Surrogate-model predictions

Rh(001) on CoSi(110) (FeSi structure)
functional: ML-r2SCAN+rVV10
remark: this method has passed no lab check, and failed one on pairs that react
W_sep: 4.32 J/m2

cubic Cu₃Au(110) deposited on fcc Cu(111)
functional: ML-r2SCAN+rVV10
W_sep: 2.98 J/m2

La(111) on Al-terminated V₂AlC(0001) (211 MAX structure)
functional: ML-r2SCAN+rVV10
remark: this method has passed no lab check, and failed one on pairs that react
W_sep: 2.36 J/m2

Pm-3m AuZn(111) on Fm-3m NaF(100)
functional: ML-r2SCAN+rVV10
remark: this method failed a lab check: work of separation
W_sep: 0.51 J/m2

L12 VIr₃(110) deposited on orthorhombic Sb₂S₃(100)
functional: ML-r2SCAN+rVV10
remark: this method failed a lab check: work of separation
W_sep: 2.57 J/m2

cubic LuPd(111) deposited on tetragonal LaCuOS(101)
functional: ML-r2SCAN+rVV10
remark: this method failed a lab check: work of separation
W_sep: 1.91 J/m2

Im-3m Ta(110) on P63/mmc Tc(10-10)
functional: ML-r2SCAN+rVV10
W_sep: 5.56 J/m2

monoclinic MoO₂(010) deposited on orthorhombic Ni₂Ge(100)
functional: ML-r2SCAN+rVV10
W_sep: 1.06 J/m2

Pm-3m TiTc(110) on P21/c Bi2O3(010)
functional: ML-r2SCAN+rVV10
remark: this method failed a lab check: work of separation
W_sep: 1.63 J/m2

Al(001) on O-terminated PdCoO₂(0001) (delafossite structure)
functional: ML-r2SCAN+rVV10
remark: this method has passed no lab check, and failed one on pairs that react
W_sep: 4.39 J/m2

cubic TaN(100) deposited on tetragonal ZnSnP₂(110)
functional: ML-r2SCAN+rVV10
remark: this method failed a lab check: work of separation
W_sep: 1.53 J/m2

tetragonal Co₂B(101) deposited on trigonal HfTe₂(0001)
functional: ML-r2SCAN+rVV10
W_sep: 0.97 J/m2